Q: What does ML-DFT (r2SCAN) give for the La-Ca-Zn-Al compound LaCa4ZnAl2 in R-3m, rhombohedral?
A: The −ε_1/ε_2 at 633 nm is 0.34.